Crystal  Symmetry  Theory  Energy offset between the first and second valence bands [eV]
CsK2Au3P2  No. 166  ML-r2SCAN+rVV10  0.01